Estimated by a model fitted to DFT

ML-DFT-HSE06 gives a Bi substitutional on Ge paired with a P substitutional on Ge in zinc-blende Si0.5Ge0.5 in F-43m (an ordered alloy) a pairing energy for Bi(Ge)⁺¹ + P(Ge)⁺¹ -> (Bi(Ge)-P(Ge))⁺² (isolated defects minus complex) of -0.25 eV.